Machine-learning estimates, not calculations

1. TiO2(110) [P4_2/mnm] grown on hexagonal NaO(10-10): ML-predicted r²SCAN+rVV10 interfacial work of separation 1.17 J/m2
2. P4/nmm LaOCl(001) on P41212 TeO2(101): ML-predicted r²SCAN+rVV10 interfacial work of separation 0.26 J/m2
3. cubic NdS(100) grown on orthorhombic SrRuO3(100): ML-predicted r²SCAN+rVV10 interfacial work of separation 2.27 J/m2
4. cubic PdAs2(110) grown on tetragonal InGaAs2(112) [zincblende (110)]: ML-predicted r²SCAN+rVV10 (remark: this method failed a lab check: work of separation) interfacial work of separation 1.29 J/m2
5. Pm-3m SrTl(110) on Pnma LaRhO3(001): ML-predicted r²SCAN+rVV10 (remark: this method failed a lab check: work of separation) interfacial work of separation 2.78 J/m2
6. cubic YB6(111) grown on rhombohedral MgAl2Se4(0001): ML-predicted r²SCAN+rVV10 (remark: this method failed a lab check: work of separation) interfacial work of separation 0.31 J/m2
7. cubic ZnSe2(100) grown on cubic LaP(100): ML-predicted r²SCAN+rVV10 interfacial work of separation 1.58 J/m2
8. orthorhombic HfGe2(001) grown on monoclinic CoGe(100): ML-predicted r²SCAN+rVV10 interfacial work of separation 2.56 J/m2
9. tetragonal FePt(101) grown on tetragonal VNi3(101): ML-predicted r²SCAN+rVV10 interfacial work of separation 4.76 J/m2
10. tetragonal AgAlSe2(101) grown on cubic ZnRh2O4(100): ML-predicted r²SCAN+rVV10 interfacial work of separation 1.85 J/m2
11. orthorhombic CaTi2O4(001) grown on orthorhombic AuSn4(010): ML-predicted r²SCAN+rVV10 interfacial work of separation 1.31 J/m2
12. cubic TmTl(110) grown on cubic TaN(100): ML-predicted r²SCAN+rVV10 interfacial work of separation 2.07 J/m2
13. CoAl(110) on LaScO3(100) (orthorhombic perovskite structure): ML-predicted r²SCAN+rVV10 (remark: this method failed a lab check: a work of adhesion's change between two substrates) interfacial work of separation 1.45 J/m2
14. La(111) on a LiAlO2(100) (γ-LiAlO2 structure) substrate: ML-predicted r²SCAN+rVV10 (remark: this method failed a lab check: a work of adhesion's change between two substrates) interfacial work of separation 0.52 J/m2
15. trigonal Ti2O(10-10) grown on tetragonal Ca4Bi2O(001): ML-predicted r²SCAN+rVV10 (remark: this method failed a lab check: work of separation) interfacial work of separation 1.85 J/m2
16. hexagonal BaAg5(10-10) grown on cubic RuAl(100): ML-predicted r²SCAN+rVV10 interfacial work of separation 2.87 J/m2
17. cubic Co2MnGa(110) grown on orthorhombic PtGe(101): ML-predicted r²SCAN+rVV10 interfacial work of separation 3.2 J/m2
18. hexagonal PtSn(10-10) grown on hexagonal Ti3SiC2(0001): ML-predicted r²SCAN+rVV10 interfacial work of separation 3.49 J/m2
19. tetragonal Nb3Si2(100) grown on trigonal GeO2(10-11): ML-predicted r²SCAN+rVV10 (remark: this method failed a lab check: work of separation) interfacial work of separation 2.88 J/m2
20. Cmcm Hf3AlN(001) on Fm-3m Rh(111): ML-predicted r²SCAN+rVV10 interfacial work of separation 5.08 J/m2
21. orthorhombic WP2(010) grown on hexagonal Ti3Al(10-10): ML-predicted r²SCAN+rVV10 interfacial work of separation 3.59 J/m2
22. hexagonal Ru7B3(10-10) grown on orthorhombic ScAlO3(100): ML-predicted r²SCAN+rVV10 (remark: this method failed a lab check: work of separation) interfacial work of separation 1.98 J/m2
23. I-42m Cu2CdSnTe4(101) on I4/mmm Ba2PbO4(110): ML-predicted r²SCAN+rVV10 interfacial work of separation 1.18 J/m2
24. trigonal BaMg2Bi2(0001) grown on rhombohedral Sb2Te3(0001): ML-predicted r²SCAN+rVV10 interfacial work of separation 0.38 J/m2
25. hexagonal NbN(10-11) grown on cubic IrAs3(100): ML-predicted r²SCAN+rVV10 (remark: this method failed a lab check: work of separation) interfacial work of separation 2.69 J/m2
26. cubic TbHg(100) grown on tetragonal ZnIn2Se4(100): ML-predicted r²SCAN+rVV10 (remark: this method failed a lab check: work of separation) interfacial work of separation 2.49 J/m2
27. P6/mmm YCu5(10-10) on Pmmn Cu3Al(001): ML-predicted r²SCAN+rVV10 interfacial work of separation 2.99 J/m2
28. Fm-3m Co2FeGa(100) on P42/mnm RuO2(110): ML-predicted r²SCAN+rVV10 interfacial work of separation 3.71 J/m2
29. cubic Ca(111) grown on monoclinic TiO(20-1): ML-predicted r²SCAN+rVV10 interfacial work of separation 1.52 J/m2
30. I222 Ag2BaSnSe4(001) on Pnma TlAgTe(100): ML-predicted r²SCAN+rVV10 interfacial work of separation 0.42 J/m2
31. tetragonal V8N(110) grown on cubic CdS(110): ML-predicted r²SCAN+rVV10 (remark: this method failed a lab check: work of separation) interfacial work of separation 2.61 J/m2
32. I4/mcm Ta5Si3(110) on Pm-3m NiAl(110): ML-predicted r²SCAN+rVV10 interfacial work of separation 3.67 J/m2